At the ML-HSE06+SOC level, an AlxGa1−xN (x = 0.5625)/ZnO heterostructure, (0001) orientation, at the in-plane lattice constant of Al0.5Ga0.5N (remark: this method failed a lab check) shows a conduction band offset (ZnO relative to Al0.5625Ga0.4375N) of -1.10 eV. According to ML-HSE06+SOC, GaAs0.375Sb0.625/GaAs on GaAs(001) (remark: this method failed a lab check) has a conduction band offset (GaAs relative to GaAs0.375Sb0.625) of -0.19 eV. At the ML-HSE06+SOC level, In0.5Ga0.5As/Al0.625Ga0.375As0.4375Sb0.5625 on InP(001) (remark: this method failed a lab check) shows a conduction band offset (Al0.625Ga0.375As0.4375Sb0.5625 relative to In0.5Ga0.5As) of 1.03 eV. At the ML-HSE06+SOC level, an In0.0625Ga0.9375As0.75P0.25/AlxGa1−xAs (x = 0.25) heterostructure, (001) orientation, at the in-plane lattice constant of InP (remark: this method failed a lab check) shows a conduction band offset (Al0.25Ga0.75As relative to In0.0625Ga0.9375As0.75P0.25) of 0.14 eV. At the ML-HSE06+SOC level, an InxGa1−xP (x = 0.625)/GaP heterostructure, (001) orientation, at the in-plane lattice constant of In0.25Ga0.75As (remark: this method failed a lab check) shows a conduction band offset (GaP relative to In0.625Ga0.375P) of -0.06 eV. At the ML-HSE06+SOC level, Hg0.4375Cd0.5625S/In0.125Ga0.875As0.125Sb0.875 on InP(001) (remark: this method failed a lab check) shows a conduction band offset (In0.125Ga0.875As0.125Sb0.875 relative to Hg0.4375Cd0.5625S) of 0.93 eV. At the ML-HSE06+SOC level, a CdTe/Cd0.0625Mg0.9375Se0.375Te0.625 heterostructure, (001) orientation, at the in-plane lattice constant of CdTe (remark: this method failed a lab check) shows a conduction band offset (Cd0.0625Mg0.9375Se0.375Te0.625 relative to CdTe) of 0.62 eV. At the ML-HSE06+SOC level, AlAs0.25P0.75/Al0.5Ga0.5As0.9375P0.0625 on GaAs(001) (remark: this method failed a lab check) shows a conduction band offset (Al0.5Ga0.5As0.9375P0.0625 relative to AlAs0.25P0.75) of 0.59 eV. At the ML-HSE06+SOC level, a CdxMg1−xS (x = 0.9375)/AlAs1−xSbx (x = 0.6875) heterostructure, (001) orientation, at the in-plane lattice constant of GaSb (remark: this method failed a lab check) shows a conduction band offset (AlAs0.3125Sb0.6875 relative to Cd0.9375Mg0.0625S) of 0.94 eV. According to ML-HSE06+SOC, an In0.1875Al0.125Ga0.6875As0.875Sb0.125/Al0.375Ga0.625As0.75P0.25 heterostructure, (110) orientation, at the in-plane lattice constant of Al0.375Ga0.625P (remark: this method failed a lab check) has a conduction band offset (Al0.375Ga0.625As0.75P0.25 relative to In0.1875Al0.125Ga0.6875As0.875Sb0.125) of 0.21 eV. According to ML-HSE06+SOC, an InxAl1−xAs (x = 0.5625)/AlAs heterostructure, (001) orientation, at the in-plane lattice constant of GaAs (remark: this method failed a lab check) has a conduction band offset (AlAs relative to In0.5625Al0.4375As) of 0.09 eV. At the ML-HSE06+SOC level, an Al0.25Ga0.75As0.8125P0.1875/GaAs1−xSbx (x = 0.25) heterostructure, (001) orientation, at the in-plane lattice constant of InP (remark: this method failed a lab check) shows a conduction band offset (GaAs0.75Sb0.25 relative to Al0.25Ga0.75As0.8125P0.1875) of -0.24 eV.